{"compound": "RbGaO2", "space_group": "I-42d", "system": "(110) surface", "method": "ML-r²SCAN", "ionization energy [eV]": 4.53}